Estimates, from a fitted model

Columns: ML-estimated fundamental gap [electron-volts]; ML-estimated melting temperature [K]; ML-estimated energy of formation [eV/atom]; ML-estimated volume per atom [Å³/atom]
NaSmSiSe4 = 2.56 1177 -1.36 26.2
AlCaCsF6 = 10.71 1193 -3.87 15.67
Ti5CsBO12 = 3.17 1646 -3.14 12.53
Zr1.674Hf0.186CuS4 = 1.17 1634 -1.52 20.5
La2FeMoO6 = 0.33 1871 -2.84 12.73
Zn0.73Mg0.27Se = 3.01 1588 -1.03 23.5
Sr2Mn2Sb2S3 = 0.85 1373 -1.27 24.5
Zn0.48Cu0.52O = 1.91 1587 -1.26 10.84